Learned estimates of DFT results for possibly hypothetical materials:

a (10-14)-oriented AgLiS surface [R-3m, no. 166] was studied in ML-DFT (r2SCAN), where its E_vac − E_VBM equals 4.72 eV.
Within ML-DFT (r2SCAN), a (130)-oriented InPt3O surface [Cmcm, no. 63] is found to have a r²SCAN adsorption energy of F of -0.16 eV.
Within ML-DD-RSH-CAM, S on As's site in Ge2SiAs3 [C2/m] (remark: further charges may be stable) is found to have an ε(0/+) − E_v of 1.07 eV.
Within ML-DFT (r2SCAN), Ca2CuIn [I4/mmm] is found to have an enthalpy of formation of -0.27 eV atom⁻¹.
Mg3ZnIn2As2O10 [Ima2] was studied in ML-DFT (PBEsol), where its bulk modulus B equals 100 GPa.
Rh2Ho [Fd-3m, no. 227] was studied in ML-r2SCAN, quasi-harmonic to first order, where its r2SCAN-calculated average linear thermal expansivity at T = 300 K equals 9.1 10⁻⁶/K.
SiSn2Sb6Se15 [Pca21, no. 29] was studied in ML-r2SCAN+rVV10, where its average electron effective mass equals 0.47 m_0.
Within ML-r2SCAN+rVV10, a-Ti0.51Si0.32Hf0.17O2 (remark: a learned potential made the glass) is found to have a mass density of 4.24 g/cm^3.